At the ML-r2SCAN+rVV10 level, Ag2Te3 [No. 166] shows an incompressibility of 61 GPa.